Approximate values from a learned model for real and hypothetical materials (not first-principles results).

According to ML-r2SCAN, La2Au5Zn2Bi (P4/mbm) has a formation energy of -0.60 eV per atom.

At the ML-r2SCAN level, the (001) surface of CaCo2P2 (I4/mmm) shows an adsorption energy of CO by r2SCAN of -1.39 eV.

According to ML-r²SCAN+rVV10, Ba(110)/CaF2(111) (fluorite type) (remark: this method failed a lab check) has a work of separation of 0.35 J/m².

At the ML-PBEsol level, Sc2OsRh (100) (Fm-3m, #225) shows a work function of 3.64 eV.

At the ML-r²SCAN+rVV10 level, ZnO(0001)A on a WC(10-10) substrate (remark: this method failed a lab check) shows a work of separation of 2.41 J/m².

At the ML-r²SCAN+rVV10 level, the NbC(100)–ML SnS interface shows a unrelaxed work of separation of 0.76 J/m².

According to ML-r2SCAN, ordered Ge0.125Si0.875C (11-20) (P63mc, #186) has an ionization potential of 5.58 eV.

According to ML-r2SCAN, a neutral Si vacancy defect in NaMgSiF7 (C2/c, #15) (in the silicon-rich limit) has a formation energy of 16.49 eV.